Estimates, from a fitted model

Each compound, then its ML-estimated volume per atom [Å³]
Sr<sub>17</sub>Tm<sub>16</sub>Zn<sub>8</sub>Pt<sub>4</sub>O<sub>57</sub>: 13.37
Te<sub>2</sub>W<sub>5</sub>: 19.37
WH<sub>12</sub>C<sub>4</sub>Cl<sub>4</sub>O<sub>2</sub>: 12.02
CuN<sub>12</sub>Al<sub>4</sub>S<sub>12</sub>Cl: 20.8
Cu<sub>2</sub>CoWS<sub>4</sub> [I-42m]: 18.47
Tl4CoBr6: 31.8
Sr<sub>2</sub>Ho<sub>0.9</sub>Y<sub>0.1</sub>RuO<sub>6</sub>: 13.61
AgO<sub>6</sub>SbW: 13.00
NiC<sub>6</sub>OBr<sub>2</sub>H<sub>4</sub>I<sub>2</sub>: 18.54
In<sub>5</sub>SnSb<sub>3</sub>S: 32.0
Ba2AlBiS5: 26.7
Li<sub>3</sub>CaO<sub>4</sub>: 9.70
Pr<sub>2</sub>C<sub>2</sub>N<sub>4</sub>O: 13.53
AlCrO3 [C2/c]: 9.23
ReC<sub>5</sub>ClO<sub>5</sub>: 17.70
Pt<sub>2</sub>Ge: 16.12
Y<sub>4</sub>Ge<sub>6</sub>Zn<sub>5</sub>: 19.37
BaSi<sub>3</sub>H<sub>9</sub>C<sub>2</sub>I<sub>3</sub>O<sub>2</sub>: 18.23
ZnWH2O5: 11.00
Na<sub>2</sub>Mg<sub>3</sub>Se<sub>4</sub> [C2/c]: 24.6
K<sub>2</sub>GeAu<sub>2</sub>S<sub>6</sub>: 25.6
Ga<sub>2</sub>Ge<sub>3</sub>F<sub>3</sub>O<sub>12</sub>: 13.89
Rb<sub>3</sub>Li<sub>6</sub>La<sub>3</sub>Te<sub>2</sub>O<sub>13</sub>: 14.81
Ca<sub>2</sub>AgGe<sub>3</sub>: 22.5